ML-r2SCAN+rVV10 gives a ZrSiO4 (110)/ZnTe (110) stack (remark: this method failed a lab check) a work per unit area to separate the interface into two free surfaces of 0.35 J/m².

ML-DFT-r2SCAN gives the (113) surface of Li2IrIn8 [P4/mmm] a workfunction of 4.01 eV.

ML-DFT-r2SCAN gives NaHCrO4 [P21/c] an electronic part of the relative permittivity (εel) of 2.83.

ML-DFT-r2SCAN predicts that intermetallic Y5Ni2Sn [I4/mcm] has an ωp of 2.05 eV.